Predictions of a model fitted to DFT.

Calculations on Li on the Sn site in BaSn(PO4)2 (space group C2/m) with ML-HSE (remark: further charges may be stable) yield a transition level above valence band (0/-1) of 1.2 eV.

Calculations on C on the S site in SrTeS3 (space group Pna2_1) with ML-HSE (remark: further charges may be stable) yield a transition level above valence band (0/-1) of 1.3 eV.

Calculations on Mg on the In site in In3AlSb4 (space group P-43m) with ML-HSE (remark: further charges may be stable) yield a transition level above valence band (0/-1) of 0.0 eV.

Calculations on La on Ge's site in Be2Ge2As3P (space group C2) with ML-HSE (remark: further charges may be stable) yield a transition level above valence band (0/-1) of 0.1 eV.

With ML-r2SCAN with HSE06 band edges, we obtain for a N vacancy in N (space group Fd-3m) (remark: further charges may be stable) a transition level above valence band (0/-1) of 4.3 eV.

With ML-HSE, we obtain for a H interstitial in CaY2ZrS6 (space group C2/m) (remark: further charges may be stable) a transition level above valence band (0/-1) of 2.2 eV.

With ML-r2SCAN+rVV10 with HSE06 band edges, we obtain for a H interstitial in PdSeO3 (space group P2_1/m) (remark: further charges may be stable) a transition level above valence band (0/-1) of 1.9 eV.

With ML-HSE, we obtain for Ca on the Er site in Er2ZrS5 (space group Pnma) (remark: further charges may be stable; 4f levels left out) a transition level above valence band (0/-1) of 0.0 eV.

Calculations on Te on the F site in ZrF4 (space group P2_1/c) with ML-r2SCAN with HSE06 band edges (remark: further charges may be stable) yield a transition level above valence band (0/-1) of 5.3 eV.

With ML-r2SCAN with HSE06 band edges, we obtain for a Ti vacancy defect in ZnBeTi2N4 (space group R3) (remark: further charges may be stable) a transition level above valence band (0/-1) of 2.0 eV.

Calculations on Cl on S's site in CdTeS3 (space group Pnma) with ML-r2SCAN+rVV10 with HSE06 band edges (remark: further charges may be stable) yield a transition level above valence band (0/-1) of 1.6 eV.

Calculations on a N-on-H antisite in ZnCd3H16Br12N4 (space group Pnma) with ML-HSE (remark: further charges may be stable) yield a transition level above valence band (0/-1) of 2.7 eV.

With ML-r2SCAN with HSE06 band edges, we obtain for Cr on the Ge site in Ge7Si25 (space group P1) (remark: further charges may be stable) a transition level above valence band (0/-1) of 0.8 eV.

Calculations on a Ba vacancy defect in Ba2YbSbO6 (space group Fm-3m) with ML-r2SCAN with HSE06 band edges (remark: further charges may be stable) yield a transition level above valence band (0/-1) of 0.8 eV.

With ML-DD-RSH-CAM, we obtain for Li on Cd's site in Cd3SiO5 (space group P4/nmm) (remark: further charges may be stable) a transition level above valence band (0/-1) of 1.9 eV.

With ML-HSE, we obtain for Se on the O site in YScO3 (space group P6_3cm) (remark: further charges may be stable) a transition level above valence band (0/-1) of 4.7 eV.